Estimates for ideal, clean interfaces

| crystal | functional | work of separation [J/m²] |
|---|---|---|
| CrSi2(10-10)/CdCN2(01-12) junction | ML-r²SCAN+rVV10 | 1.5 |